# Machine-learning estimates for possibly hypothetical materials (not first-principles results)

According to ML-r2SCAN meta-GGA, amorphous SiO2/HfO2 with an oxide layer of 75% B and 25% Gd (remark: a learned potential made the glass; this method failed a lab check; the HfO2 is largely crystalline) has a threshold voltage shift of -0.263 V.
At the ML-r2SCAN meta-GGA level, PbPr2CeO7 [Cmmm, no. 65] shows a high-frequency dielectric constant of 5.21.
At the ML-r²SCAN+rVV10 with HSE06 band edges level, CuPd(110) on a MgO(110) (rock salt type) substrate shows an n-type barrier height of 3.47 eV.
At the ML-r²SCAN+rVV10 with HSE06 band edges level, a Ca(111) contact on PbTe(111) (remark: this method failed a lab check) shows an n-type barrier height of -0.46 eV.
According to ML-r2SCAN meta-GGA, Nb3Au2 on InAlP2(001) has an energy per unit interface area of 0.09 J/m².
According to ML-r2SCAN meta-GGA, SnPd9Ta2 [Ama2, no. 40] has a heat of formation of -0.46 eV/atom.
At the ML-r²SCAN with HSE06's shift level, amorphous Ba0.45Hf0.29La0.2Al0.06O1.141N0.186 (remark: a learned potential made the glass; this method failed a lab check) shows an estimated Tauc optical gap of 3.63 eV.
According to ML-r²SCAN+U, FeNi3O4 [Fmmm, no. 69] has an estimated E_g of 1.89 eV.
At the ML model of an optimally tuned hybrid with spin-orbit coupling level, Al4SiS8 [F-43m, no. 216] shows an estimated E_g of 2.22 eV.
At the ML-DD-RSH-CAM level, a native O interstitial in Ga2Lu4O9 [Pna2_1, no. 33] (remark: further charges may be stable) shows an E(+1/0) - E_VBM of 2.01 eV.
According to an ML model of a learned potential, amorphous As23Si15Te40Se22 has a density of 4.45 g/cm³.
According to ML-r2SCAN meta-GGA, ZnMg3O4 [Pmmm, no. 47] has a shear modulus of 116 GPa.
At the ML-r2SCAN meta-GGA level, FeLiSi2 [Fm-3m, no. 225] shows a shear modulus of 72 GPa.
According to ML-r²SCAN+rVV10, a (11-20)-oriented FeCuLa surface [P-62m, no. 189] has a surface energy γ of 1.19 J/m².
At the ML-r2SCAN meta-GGA level, HfPd3 on BeTe(110) shows an energy per unit interface area of 1.21 J/m².
At the ML-HSE06 hybrid DFT level, NaGaSiPbO6 [P2_1, no. 4] shows a high-frequency dielectric constant of 4.04.